Estimates from a network trained on simulations for known or invented materials

an ML model of a dielectric-dependent hybrid+SOC run on PbSnO3/Ba0.5Pb0.5ZrO3 heterojunction on a (001) Ba0.5Ca0.5HfO3 substrate (remark: this method failed a lab check) finished: valence band step from Ba0.5Pb0.5ZrO3 to PbSnO3 = -0.1 eV
ML-HSE06+SOC run on In0.125Ga0.875Sb/In0.4375Al0.5625As0.1875Sb0.8125 heterojunction on a (001) GaSb substrate (remark: this method failed a lab check) finished: valence band step from In0.4375Al0.5625As0.1875Sb0.8125 to In0.125Ga0.875Sb = 0.3 eV
ML-HSE06 hybrid DFT run on Ba2ZnCuO4 (space group Pnma, No. 62) finished: estimated E_g = 3.2 eV
ML-r²SCAN with HSE06 band edges run on MgZnGe2P4 (space group I-4, No. 82), P(Mg) defect (remark: further charges may be stable) finished: (+/0) charge transition level above the VBM = 1.3 eV
ML-r²SCAN+rVV10 with HSE06 band edges run on rhombohedral NaErS2(0001) on top of orthorhombic SrBi2Ta2O9(100) (remark: 4f levels left out) finished: valence band step from SrBi2Ta2O9 to NaErS2 = 2.6 eV
ML-r²SCAN+rVV10 run on NbNi3P3 (space group P-3m1, No. 164) finished: estimated E_g = 0.0 eV
ML-r²SCAN+rVV10 with HSE06 band edges run on TiAl(101) on Y2Si2O7(110) (thortveitite structure) finished: Schottky barrier Φ_n = 1.8 eV
ML-r2SCAN meta-GGA run on crystalline Hf3Al/amorphous SiO2 (remark: a learned potential made the glass; this method failed a lab check) finished: effective metal work function = 3.7 eV